Q: What does ML-r²SCAN give for cubic BiSnAl₄ (F4̄3m, no. 216)?
A: The free-carrier plasma energy without interband screening is 8.7 eV.

Task: estimate the ML-r²SCAN result for hexagonal Ag₃Rh₂Zr₃ (P6̄2m, no. 189).
Answer: free-carrier plasma energy without interband screening 3.3 eV

Task: estimate the ML-r²SCAN result for Mg2PdPt4Sb3 (P-4m2).
Answer: free-carrier plasma energy without interband screening 4.3 eV

Q: What does ML-r²SCAN give for Zr2TaScGe2 (Immm)?
A: The free-carrier plasma energy without interband screening is 3.5 eV.

Task: estimate the ML-r²SCAN result for tetragonal RuMn₂Nb₃ (P4/mmm, no. 123).
Answer: free-carrier plasma energy without interband screening 4.3 eV

Task: estimate the ML-r²SCAN result for rhombohedral La₁₂Si₃Ni₂GeIr₄ (R3m, no. 160).
Answer: free-carrier plasma energy without interband screening 1.5 eV

Task: estimate the ML-r²SCAN result for tetragonal SnAl₄Zn₃Ca₂ (P4̄m2, no. 115).
Answer: free-carrier plasma energy without interband screening 4.6 eV

Task: estimate the ML-r²SCAN result for tetragonal Y₆Si₂Ni₃Pt (P4/nmm, no. 129).
Answer: free-carrier plasma energy without interband screening 2.8 eV

Q: What does ML-r2SCAN+rVV10 give for tetragonal LaSiSn₂ (P4/nmm, no. 129)?
A: The free-carrier plasma energy without interband screening is 4.9 eV.

Task: estimate the ML-r²SCAN result for tetragonal RhAuHf₂ (P4/mmm, no. 123).
Answer: free-carrier plasma energy without interband screening 5.8 eV

Q: What does ML-r²SCAN give for orthorhombic SnMn₅V₂ (Pbam, no. 55)?
A: The free-carrier plasma energy without interband screening is 3.2 eV.

Task: estimate the ML-r2SCAN+rVV10 result for orthorhombic NiY₂Sr (Cmcm, no. 63).
Answer: free-carrier plasma energy without interband screening 2.2 eV